Compound; Symmetry; Method; me* [m_e]
Li2Mg2Mo3O8; Cm; ML-r²SCAN; 5.8
K2Mg2Se4Sr; C2/m; ML-r2SCAN+rVV10; 0.30
Ga4O9Sc2; I4/m; ML-HSE06 with spin-orbit coupling where it matters, over all directions; 0.39
C17H14NOP; P-1; ML-r2SCAN+rVV10; 6.5
In2Si7C7N2; Pmn21; ML-HSE06 with spin-orbit coupling where it matters, over all directions; 0.42
AlMoO9Y3; P6_3; ML-r²SCAN; 5.2
Zr2Be2ZnO7; P312; ML-r²SCAN; 1.36
BaCuS3Sm; Cmcm; ML-r2SCAN+rVV10; 0.60
F2Mg; Cmce; ML-r²SCAN; 0.54
SmCrCu2Ag2HS5; Cm; ML-r²SCAN; 2.35
Cl3IRu; C2/m; ML-r2SCAN+rVV10; 3.9
LiTlP2O7; P21; ML-r²SCAN; 0.74
Ca3Cu2Mg2Te4; P-3m1; ML-r2SCAN+rVV10; 0.46
Ge6H14Cl6N2Pt; R-3m; ML-r2SCAN+rVV10; 1.08
Fe2MoO6; P4/n; ML-r2SCAN+U; 3.6
NH4Na(H2PO4)2; P21/c; ML-r2SCAN+rVV10; 0.53